| Crystal | Space group | Functional | Bulk modulus [GPa] |
|---|---|---|---|
| Y5Ga2Al4 | Pbam | ML-r2SCAN meta-GGA | 70 |